ML estimates for possibly hypothetical materials.

Compound & Space group & Theory & SOC-corrected formation energy [eV/atom] \\
\hline
IrY$_3$Pd & P2$_1$/m & ML-r²SCAN & -0.73 \\